About these data: all values are estimated by a machine-learned model of the named method and are neither calculated nor measured. Some random noise has been added.

The dopant segregation energy (best interface site relative to the semiconductor interior, negative if the interface is preferred) for a single Nb interstitial at an interface site in the CuZn/Si(111) stack (remark: an idealized interface), according to surrogate r2SCAN, is -1.1 eV.
Q: What is the surrogate HSE06 overall binding energy for a vacant site bordered by two N and one B in substitutional positions in Ge (Fd-3m) (remark: all defects neutral)? A: about 3.4 eV.
The surrogate r2SCAN+rVV10 result for the impurity-modified work of separation of an interface holding an amount of O equivalent to 2/3 ML between Co(0001) and Al-ended V2AlC(0001) (211 MAX structure) (remark: this method has passed no lab check, and failed one on pairs that react) is 1.3 J/m².
In surrogate r2SCAN, the solute segregation energy (energy with the dopant at its preferred interface site less that with it in the semiconductor) associated with P on a host lattice site at the Si(001) face beneath a layer of ZrGe2 (remark: an idealized interface) is -1.0 eV.
Result for one Sc atom in place of a host W atom and As substituting for Se on neighbouring sites in bulk 2H-WSe2, surrogate HSE06 level, neutral-pair binding energy: 0.3 eV.
Applied to Tl(0001) on TaN(110) (rock salt structure) with 1.38 ML of N between them (remark: not checked against measurements), surrogate r2SCAN gives the relaxed work of separation (cost per unit area of detaching the film, with the impurity on the more favourable face) as 0.16 J/m².
The surrogate r2SCAN result for the best-site segregation energy of an interstitial F atom at the interface of Pt on Ge(111) (remark: an idealized interface) is about -0.4 eV.
Surrogate r2SCAN+rVV10 | the Al3Sc(111)-on-delafossite-type PtCoO2(01-12) interface carrying 9.1e14 N atoms per square centimetre (remark: this method has passed no lab check, and failed one on pairs that react) | relaxed work of adhesion | 3.0 J/m2
The short answer is that the surrogate HSE06 pair binding energy (neutral charge states, negative if unbound) for the 1NN complex of Cu substituting for Ge with Hf on a host lattice site in Ge is 0.75 eV.
In the case of the Pt_Si substitutional defect and interstitial Ag in adjacent positions in the Si (Fd-3m) lattice, the defect-pair binding energy (all species neutral, positive for attraction) from surrogate HSE06 is about 1.5 eV.
The surrogate HSE06 prediction for the binding energy (energy released when two neutral defects form a neutral pair) of Bi on the In sublattice and vanadium substituting for In on neighbouring sites in bixbyite In2O3 is 1.19 eV.
Modelling Si (Fd-3m) containing an extra Nb atom between lattice sites attached to a vacant site bordered by one Ga in substitutional positions (remark: all defects neutral) with surrogate HSE06, one finds that the binding energy of the added interstitial is 2.9 eV.
Entry for Ni at an interstitial site bound to a monovacancy with three Te substituted in its first shell in Ge: surrogate HSE06 attachment energy (one extra neutral interstitial joining a neutral cluster, positive if bound) = about 2.0 eV.
The complex binding energy (sum of the two neutral formation energies minus that of the neutral pair) that surrogate HSE06 assigns to the Ni_i defect as a nearest neighbour of an extra F atom between lattice sites in rhombohedral LaAlO3 is about 3.9 eV.
[surrogate r2SCAN] The interfacial segregation energy for In occupying one Si site at the Si(111) face beneath a layer of Er5Si3 (remark: an idealized interface) is about -1.8 eV.
For the N-on-O substitution directly beside the Ti_i defect in rutile GeO2, the complex binding energy (sum of the two neutral formation energies minus that of the neutral pair) at the surrogate HSE06 level of theory is about 3.67 eV.
When the Be/Ge(110) interface with an extra Sc atom between lattice sites (remark: an idealized interface) is treated with surrogate r2SCAN, the energy of segregation (dopant at the optimal interface site minus dopant in the semiconductor) is -1.7 eV.
